| compound | space group | functional | maximum energy harvesting figure of merit [GPa] |
|---|---|---|---|
| Pd3V2O7 | Cmc21 | ML-r²SCAN+U and HSE06 | 3.66 |